Compound & Space group & Functional & Remark & Result \\
\hline
interface between ReBa and HfSiO$_4$ & - & ML-r²SCAN & a learned potential made the glass & unrelaxed work of separation 2.14 J/m² \\
CrB-type NiB(010) on top of monoclinic Cu$_2$SiS$_3$(010) & - & ML-r²SCAN+rVV10 with HSE06 band edges & this method failed a lab check & electron Schottky barrier 1.71 eV \\
cubic Mg$_2$Hf$_3$O$_8$ & P4$_3$32 & ML-r²SCAN & - & predicted VBM–CBM gap 5.23 eV \\
TiGa2Bi2SbRuO12 & P4_2nm & ML-r²SCAN+U & - & predicted VBM–CBM gap 0.92 eV \\
orthorhombic SrAu$_2$SiS$_4$ & I222 & ML-r²SCAN & - & shear modulus 10.6 GPa \\
rhombohedral Tl$_2$(GeN$_2$)$_3$(10$\bar{1}$4) surface & R$\bar{3}$c & ML-r²SCAN & - & valence band maximum below the vacuum level 5.33 eV \\
magnesium strontium silicon oxynitride glass (Sr/(Mg+Sr+Si) = 0.18, Si/(Mg+Sr+Si) = 0.15, N/(N+O) = 0.05) & - & ML-r²SCAN+rVV10 & a learned potential made the glass & formation energy per atom -2.89 eV atom⁻¹ \\
Gd2ZnO4 & Pnma & ML-r²SCAN & - & compression modulus 116 GPa \\